| formula | symmetry | system | functional | remark | result |
|---|---|---|---|---|---|
| Hf2Ru5B4 | Pbam | neutral Hf vacancy defect (VHf), μ_Hf at the Hf-rich limit | ML-r2SCAN | - | formation energy E_f 4.38 eV |
| AgMg(110) coating on ScPO4(100) | - | - | ML-r²SCAN+rVV10 | this method failed a lab check | work of separation (WoS) 0.73 J m⁻² |
| AuRuSn | P4/nmm | (101) surface | ML-RPBE | - | carbon adsorption energy calculated with the RPBE functional 2.68 eV |
| Zn5Ru | C2 | - | ML-r2SCAN | - | intraband plasma frequency 4.00 eV |